OsOBrCl in Imm2; ML-r2SCAN+rVV10; mean sound speed: 2.48 km/s
Sr4CoAu2 in C2/m; ML-r2SCAN; resistivity times mean free path: 40.6 ×10⁻¹⁶ Ω m²
GaSnCu2S4 in I-42m; ML-r2SCAN; interband ε2 (5 eV): 7.63
amorphous Si67La27V6 oxide; ML-r2SCAN with HSE06's shift (remark: a learned potential made the glass; this method failed a lab check); refractive index at 633 nm: 1.686
Pd2Ca in P6/mmm; ML-r2SCAN; cohesive energy: 3.98 eV/atom
Li2SrMgP2O8 in P-3; ML-r2SCAN; predicted least direct gap slope with log volume: -7.05 eV
NdSCl in P4/nmm; ML-r2SCAN; electronic polarisability: 9.6 Å³ per formula unit
Hf6AsC2N3 in P4/mbm; ML-r2SCAN; interband ε2 (1.5 eV): 19.3
O2NiGe in P4/mbm; ML-r2SCAN; daylight through a 10 nm film: 55.8 %
Ba9Sr2Al2Te2As8 in Pm; ML-r2SCAN with spin–orbit coupling; valence spin splitting: 0.02 meV
Bi3LiTe5 in C2/m; ML-r2SCAN+rVV10; Poisson ratio: 0.277
Ti3OsB4 in Pnnm; ML-r2SCAN; spin polarisation at Fermi level: 8 %